Machine-learning estimates, not calculations

{"compound": "P63/mmc TlInS2(0001) on R-3 BiI3(0001)", "method": "ML-estimated r2SCAN+rVV10", "work of separation [J/m²]": 0.19}